At the ML model of a dielectric-dependent hybrid + spin-orbit coupling level, β-Al$_{0.75}$Ga$_{1.25}$O$_{3}$/β-In$_{0.25}$Ga$_{1.75}$O$_{3}$ grown on β-AlGaO$_{3}$(010) (remark: this method failed a lab check) shows a hole barrier from the first layer into the second of 0.00 eV.
At the ML model of a dielectric-dependent hybrid + spin-orbit coupling level, SrZrO$_{3}$/Ca$_{0.5}$Pb$_{0.5}$ZrO$_{3}$ grown on Ba$_{0.5}$Pb$_{0.5}$Hf$_{0.25}$Sn$_{0.75}$O$_{3}$(001) (remark: this method failed a lab check) shows a hole barrier from the first layer into the second of -1.46 eV.
At the ML model of a dielectric-dependent hybrid + spin-orbit coupling level, β-Al$_{0.75}$In$_{0.5}$Ga$_{0.75}$O$_{3}$/β-Al$_{0.5}$Ga$_{1.5}$O$_{3}$ grown on β-Al$_{0.75}$In$_{0.25}$GaO$_{3}$(001) (remark: this method failed a lab check) shows a hole barrier from the first layer into the second of 0.09 eV.
According to an ML model of a dielectric-dependent hybrid + spin-orbit coupling, Ba0.5Sr0.5Zr0.25Ge0.75O3/NaTaO3 on PrScO3(001) (remark: this method failed a lab check) has a hole barrier from the first layer into the second of 0.20 eV.
At the ML model of a dielectric-dependent hybrid + spin-orbit coupling level, LaAlO$_{3}$/NaTaO$_{3}$ grown on CaSnO$_{3}$(001) (remark: this method failed a lab check) shows a hole barrier from the first layer into the second of 0.25 eV.
At the ML model of a dielectric-dependent hybrid + spin-orbit coupling level, KTa$_{0.5}$Nb$_{0.5}$O$_{3}$/NaSbO$_{3}$ grown on Sr$_{0.5}$Pb$_{0.5}$HfO$_{3}$(001) (remark: this method failed a lab check) shows a hole barrier from the first layer into the second of 0.52 eV.
At the ML model of a dielectric-dependent hybrid + spin-orbit coupling level, La$_{0.5}$Bi$_{0.5}$ScO$_{3}$/KTaO$_{3}$ grown on SrTiO$_{3}$(001) (remark: this method failed a lab check) shows a hole barrier from the first layer into the second of 1.22 eV.
At the ML model of a dielectric-dependent hybrid + spin-orbit coupling level, SrZr0.5Sn0.5O3/KTaO3 on LaInO3(001) (remark: this method failed a lab check) shows a hole barrier from the first layer into the second of -0.62 eV.
According to an ML model of a dielectric-dependent hybrid + spin-orbit coupling, YInO3/SrZrO3 on Y0.5Bi0.5Ga0.75Lu0.25O3(001) (remark: this method failed a lab check) has a hole barrier from the first layer into the second of 0.70 eV.
According to an ML model of a dielectric-dependent hybrid + spin-orbit coupling, KTa$_{0.25}$Sb$_{0.75}$O$_{3}$/KTa$_{0.25}$Nb$_{0.75}$O$_{3}$ grown on LaAl$_{0.5}$Ga$_{0.5}$O$_{3}$(001) (remark: this method failed a lab check) has a hole barrier from the first layer into the second of -0.58 eV.
According to an ML model of a dielectric-dependent hybrid + spin-orbit coupling, La$_{0.5}$Bi$_{0.5}$Al$_{0.25}$Sc$_{0.75}$O$_{3}$/CaHfO$_{3}$ grown on AgNbO$_{3}$(001) (remark: this method failed a lab check) has a hole barrier from the first layer into the second of 1.17 eV.
At the ML model of a dielectric-dependent hybrid + spin-orbit coupling level, PbHf$_{0.75}$Ti$_{0.25}$O$_{3}$/KTaO$_{3}$ grown on NdGaO$_{3}$(001) (remark: this method failed a lab check) shows a hole barrier from the first layer into the second of 1.29 eV.
At the ML model of a dielectric-dependent hybrid + spin-orbit coupling level, BiYO$_{3}$/K$_{0.5}$Na$_{0.5}$SbO$_{3}$ grown on La$_{0.5}$Bi$_{0.5}$Al$_{0.75}$Sc$_{0.25}$O$_{3}$(001) (remark: this method failed a lab check) shows a hole barrier from the first layer into the second of 1.97 eV.
At the ML model of a dielectric-dependent hybrid + spin-orbit coupling level, SrHfO$_{3}$/KTa$_{0.5}$Nb$_{0.5}$O$_{3}$ grown on KNbO$_{3}$(001) (remark: this method failed a lab check) shows a hole barrier from the first layer into the second of -0.29 eV.
At the ML model of a dielectric-dependent hybrid + spin-orbit coupling level, BaSnO3/LaGa0.25Sc0.75O3 on LaGa0.25Sc0.75O3(001) (remark: this method failed a lab check) shows a hole barrier from the first layer into the second of -0.66 eV.
According to an ML model of a dielectric-dependent hybrid + spin-orbit coupling, KTa$_{0.75}$Nb$_{0.25}$O$_{3}$/NaSbO$_{3}$ grown on NdScO$_{3}$(001) (remark: this method failed a lab check) has a hole barrier from the first layer into the second of 0.44 eV.
According to an ML model of a dielectric-dependent hybrid + spin-orbit coupling, KTa0.25Nb0.75O3/K0.5Na0.5NbO3 on SrTiO3(001) (remark: this method failed a lab check) has a hole barrier from the first layer into the second of -0.07 eV.
According to an ML model of a dielectric-dependent hybrid + spin-orbit coupling, β-In$_{0.5}$Ga$_{1.5}$O$_{3}$/β-Al$_{0.25}$Ga$_{1.75}$O$_{3}$ grown on β-Ga$_{2}$O$_{3}$(001) (remark: this method failed a lab check) has a hole barrier from the first layer into the second of 0.11 eV.
At the ML model of a dielectric-dependent hybrid + spin-orbit coupling level, La$_{0.5}$Bi$_{0.5}$Sc$_{0.5}$Y$_{0.5}$O$_{3}$/NaTa$_{0.5}$Sb$_{0.5}$O$_{3}$ grown on NaNbO$_{3}$(001) (remark: this method failed a lab check) shows a hole barrier from the first layer into the second of 1.58 eV.
At the ML model of a dielectric-dependent hybrid + spin-orbit coupling level, KNb$_{0.25}$Sb$_{0.75}$O$_{3}$/PbTiO$_{3}$ grown on SrZr$_{0.5}$Hf$_{0.5}$O$_{3}$(001) (remark: this method failed a lab check) shows a hole barrier from the first layer into the second of -1.19 eV.
According to an ML model of a dielectric-dependent hybrid + spin-orbit coupling, AgTaO3/BaSnO3 on SrTiO3(001) (remark: this method failed a lab check) has a hole barrier from the first layer into the second of 1.15 eV.
At the ML model of a dielectric-dependent hybrid + spin-orbit coupling level, KNbO3/Ba0.5Sr0.5TiO3 on NdGaO3(001) (remark: this method failed a lab check) shows a hole barrier from the first layer into the second of -0.35 eV.
At the ML model of a dielectric-dependent hybrid + spin-orbit coupling level, AgTa$_{0.5}$Nb$_{0.5}$O$_{3}$/NaTa$_{0.5}$Sb$_{0.5}$O$_{3}$ grown on KTa$_{0.75}$Nb$_{0.25}$O$_{3}$(001) (remark: this method failed a lab check) shows a hole barrier from the first layer into the second of 1.10 eV.
At the ML model of a dielectric-dependent hybrid + spin-orbit coupling level, Na$_{0.5}$Ag$_{0.5}$NbO$_{3}$/Sr$_{0.5}$Pb$_{0.5}$Hf$_{0.75}$Ti$_{0.25}$O$_{3}$ grown on BaTiO$_{3}$(001) (remark: this method failed a lab check) shows a hole barrier from the first layer into the second of -0.35 eV.
At the ML model of a dielectric-dependent hybrid + spin-orbit coupling level, SrZr$_{0.25}$Sn$_{0.75}$O$_{3}$/NaSbO$_{3}$ grown on KTa$_{0.75}$Sb$_{0.25}$O$_{3}$(001) (remark: this method failed a lab check) shows a hole barrier from the first layer into the second of 0.01 eV.
At the ML model of a dielectric-dependent hybrid + spin-orbit coupling level, β-Ga2O3/β-Al0.25Ga1.75O3 on β-Al0.5Ga1.5O3(001) (remark: this method failed a lab check) shows a hole barrier from the first layer into the second of 0.00 eV.
According to an ML model of a dielectric-dependent hybrid + spin-orbit coupling, the BiAl0.75Y0.25O3/barium stannate heterojunction, (001) orientation, at the in-plane lattice constant of BiAl0.25Sc0.75O3 (remark: this method failed a lab check) has a hole barrier from the first layer into the second of 1.33 eV.
At the ML model of a dielectric-dependent hybrid + spin-orbit coupling level, Ca$_{0.5}$Pb$_{0.5}$HfO$_{3}$/SrHfO$_{3}$ grown on LaAlO$_{3}$(001) (remark: this method failed a lab check) shows a hole barrier from the first layer into the second of 1.60 eV.
According to an ML model of a dielectric-dependent hybrid + spin-orbit coupling, KTaO3/BiAl0.5Ga0.5O3 on SrTiO3(001) (remark: this method failed a lab check) has a hole barrier from the first layer into the second of -0.92 eV.
At the ML model of a dielectric-dependent hybrid + spin-orbit coupling level, Sr0.5Pb0.5Sn0.75Ti0.25O3/La0.5Bi0.5InO3 on PrScO3(001) (remark: this method failed a lab check) shows a hole barrier from the first layer into the second of -0.15 eV.
According to an ML model of a dielectric-dependent hybrid + spin-orbit coupling, NaTaO$_{3}$/NaSbO$_{3}$ grown on Sr$_{0.5}$Pb$_{0.5}$Ti$_{0.75}$Ge$_{0.25}$O$_{3}$(001) (remark: this method failed a lab check) has a hole barrier from the first layer into the second of 0.40 eV.
According to an ML model of a dielectric-dependent hybrid + spin-orbit coupling, NaTaO$_{3}$/NaSbO$_{3}$ grown on LaAlO$_{3}$(001) (remark: this method failed a lab check) has a hole barrier from the first layer into the second of 0.60 eV.